Machine-learning estimates for materials that may not exist (not calculations):

According to ML-r2SCAN+rVV10 with HSE06 band edges, a CoAl (110)/anatase-structured TiO₂ (101) stack has an electron injection barrier of 0.14 eV. According to ML-r2SCAN+rVV10 with HSE06 band edges, a Hf (0001)/rutile-structured GeO₂ (100) stack has an electron injection barrier of 0.17 eV. At the ML-r2SCAN+rVV10 with HSE06 band edges level, a Zn (0001)/La-terminated La₂SiO₅ (010) stack shows an electron injection barrier of 2.29 eV. At the ML-r2SCAN+rVV10 with HSE06 band edges level, Cd(0001) on YAlO3(100) (orthorhombic perovskite structure) shows an electron injection barrier of 3.03 eV. At the ML-r2SCAN+rVV10 with HSE06 band edges level, a Fe (110)/SrO (110) stack shows an electron injection barrier of 1.22 eV. According to ML-r2SCAN+rVV10 with HSE06 band edges, a Be (0001)/KBr (001) stack has an electron injection barrier of 3.99 eV. According to ML-r2SCAN+rVV10 with HSE06 band edges, an Y (0001)/polar orthorhombic hafnia-structured ZrO₂ (110) stack has an electron injection barrier of 0.98 eV. At the ML-r2SCAN+rVV10 with HSE06 band edges level, Mo(110) on TeO2(101) (paratellurite structure) shows an electron injection barrier of 1.77 eV. According to ML-r2SCAN+rVV10 with HSE06 band edges, a Ca (001)/CaMoO₄ (112) stack has an electron injection barrier of 0.37 eV. At the ML-r2SCAN+rVV10 with HSE06 band edges level, a Zn (0001)/BaWO₄ (101) stack shows an electron injection barrier of 2.54 eV. At the ML-r2SCAN+rVV10 with HSE06 band edges level, Ti(0001) on La2SiO5(−101) (X1 oxyorthosilicate structure) shows an electron injection barrier of 1.67 eV. At the ML-r2SCAN+rVV10 with HSE06 band edges level, NiAl(110) on BeO(11−20) (wurtzite structure) shows an electron injection barrier of 4.97 eV. At the ML-r2SCAN+rVV10 with HSE06 band edges level, a W (110)/KMgF₃ (110) stack shows an electron injection barrier of 3.19 eV. At the ML-r2SCAN+rVV10 with HSE06 band edges level, a Pt₃Sn (111)/KBr (110) stack shows an electron injection barrier of 2.93 eV. At the ML-r2SCAN+rVV10 with HSE06 band edges level, a Sr (111)/GaPO₄ (011̄2) stack shows an electron injection barrier of 1.67 eV. According to ML-r2SCAN+rVV10 with HSE06 band edges, CuAu(101) on SiO2(101) (α-cristobalite structure) has an electron injection barrier of 4.11 eV. At the ML-r2SCAN+rVV10 with HSE06 band edges level, a W (110)/SrHfO₃ (001) stack shows an electron injection barrier of 1.54 eV. According to ML-r2SCAN+rVV10 with HSE06 band edges, Os(0001) on AlF3(01−12) (rhombohedral trifluoride structure) has an electron injection barrier of 2.42 eV. At the ML-r2SCAN+rVV10 with HSE06 band edges level, an Al₃Sc (111)/CaWO₄ (001) stack shows an electron injection barrier of 0.89 eV. According to ML-r2SCAN+rVV10 with HSE06 band edges, a Pd (111)/ZnO (101̄0) stack has an electron injection barrier of 0.67 eV. According to ML-r2SCAN+rVV10 with HSE06 band edges, Pt3Sn(111) on CaO(001) (rock salt structure) has an electron injection barrier of 3.01 eV. According to ML-r2SCAN+rVV10 with HSE06 band edges, Fe(110) on LaAlO3(11−20) (rhombohedral perovskite structure) has an electron injection barrier of 1.36 eV. According to ML-r2SCAN+rVV10 with HSE06 band edges, a Bi (0001)/LiAlO₂ (100) stack has an electron injection barrier of 2.78 eV. According to ML-r2SCAN+rVV10 with HSE06 band edges, a Pb (001)/corundum-structured In₂O₃ (0001) stack has an electron injection barrier of -0.38 eV.